Estimated by a model fitted to DFT

Q: What does ML-r²SCAN+rVV10 give for Rh (100)/SrNbO<sub>3</sub> (010)?
A: The ideal work of separation (W<sub>sep</sub>) is 3.13 J m-2.

Q: What does ML-r²SCAN+rVV10 give for Pm-3n Cr3Si(100) on Fm-3m ZrN(100)?
A: The ideal work of separation (W<sub>sep</sub>) is 3.7 J m-2.

Task: estimate the ML-r²SCAN+rVV10 result for PbSe (111)/InAs (111)A.
Answer: ideal work of separation (W<sub>sep</sub>) 0.68 J m-2

Task: estimate the ML-r²SCAN+rVV10 result for P63/mmc Er(0001) on Cmcm MgTi2O5(001) (remark: this method failed a lab check: work of separation).
Answer: ideal work of separation (W<sub>sep</sub>) 2.8 J m-2

Q: What does ML-r²SCAN+rVV10 give for Cr(110) on Li2O(111) (antifluorite structure) (remark: this method failed a lab check: a work of adhesion's change between two substrates)?
A: The separation work is 0.61 J m-2.

Task: estimate the ML-r²SCAN+rVV10 result for ThN (111)/NiSi (111).
Answer: ideal work of separation (W<sub>sep</sub>) 3.94 J m-2

Q: What does ML-r²SCAN+rVV10 give for Zr<sub>5</sub>Ge<sub>3</sub> (10-10)/MoP (10-10)?
A: The ideal work of separation (W<sub>sep</sub>) is 3.89 J m-2.

Task: estimate the ML-r²SCAN+rVV10 result for Pb (111)/Sc<sub>2</sub>O<sub>2</sub>S (0001) (remark: this method failed a lab check: work of separation).
Answer: ideal work of separation (W<sub>sep</sub>) 0.5 J m-2

Q: What does ML-r²SCAN+rVV10 give for Ccce AuSn4(010) on Pa-3 PdSb2(100)?
A: The ideal work of separation (W<sub>sep</sub>) is 0.92 J m-2.

Task: estimate the ML-r²SCAN+rVV10 result for Al (001)/TiB (210) (remark: this method has passed no lab check, and failed one on pairs that react).
Answer: separation work 3.26 J m-2

Task: estimate the ML-r²SCAN+rVV10 result for TiSe (10-10)/Ag<sub>2</sub>F (01-11).
Answer: ideal work of separation (W<sub>sep</sub>) 1.5 J m-2

Q: What does ML-r²SCAN+rVV10 give for Fm-3m HfN(100) on Pm-3n Nb3Te(100)?
A: The ideal work of separation (W<sub>sep</sub>) is 2.82 J m-2.

Q: What does ML-r²SCAN+rVV10 give for Tl (0001)/ZrSiO<sub>4</sub> (101) (remark: this method failed a lab check: a work of adhesion's change between two substrates)?
A: The separation work is 0.78 J m-2.

Q: What does ML-r²SCAN+rVV10 give for Cmcm BaPd(010) on P212121 ZnO2H2(010) (remark: this method failed a lab check: work of separation)?
A: The ideal work of separation (W<sub>sep</sub>) is 1.47 J m-2.

Task: estimate the ML-r²SCAN+rVV10 result for Hf<sub>3</sub>Si<sub>2</sub> (100)/BiFeO<sub>3</sub> (11-20) (remark: this method failed a lab check: work of separation).
Answer: ideal work of separation (W<sub>sep</sub>) 3.75 J m-2

Q: What does ML-r²SCAN+rVV10 give for cubic CdS (111)A/AlAs (111)A?
A: The ideal work of separation (W<sub>sep</sub>) is 1.39 J m-2.

Task: estimate the ML-r²SCAN+rVV10 result for P63/mmc V2AlC(0001) on Cmc21 WP2(021).
Answer: ideal work of separation (W<sub>sep</sub>) 3.84 J m-2

Task: estimate the ML-r²SCAN+rVV10 result for Nb (100)/TaTe<sub>4</sub> (100).
Answer: ideal work of separation (W<sub>sep</sub>) 2.76 J m-2

Q: What does ML-r²SCAN+rVV10 give for V<sub>3</sub>Sn (100)/In<sub>2</sub>O<sub>3</sub> (110) (remark: this method failed a lab check: work of separation)?
A: The ideal work of separation (W<sub>sep</sub>) is 3.29 J m-2.

Q: What does ML-r²SCAN+rVV10 give for MoC (11-20)/Dy<sub>2</sub>O<sub>2</sub>Te (101) (remark: this method failed a lab check: work of separation)?
A: The ideal work of separation (W<sub>sep</sub>) is 1.57 J m-2.

Q: What does ML-r²SCAN+rVV10 give for P21/m MoTe2(001) on C2/c LuNbO4(22-1) (remark: this method failed a lab check: work of separation)?
A: The ideal work of separation (W<sub>sep</sub>) is 0.42 J m-2.

Q: What does ML-r²SCAN+rVV10 give for Pd<sub>2</sub>Si (0001)/Nd<sub>2</sub>O<sub>3</sub> (0001) (remark: this method failed a lab check: work of separation)?
A: The ideal work of separation (W<sub>sep</sub>) is 1.35 J m-2.

Task: estimate the ML-r²SCAN+rVV10 result for Fm-3m ZrB12(100) on P-1 HfZrO4(001) [baddeleyite (001)] (remark: this method failed a lab check: work of separation).
Answer: ideal work of separation (W<sub>sep</sub>) 2.47 J m-2

Task: estimate the ML-r²SCAN+rVV10 result for MnPt (101)/SrTe (100) (remark: this method failed a lab check: work of separation).
Answer: ideal work of separation (W<sub>sep</sub>) 1.12 J m-2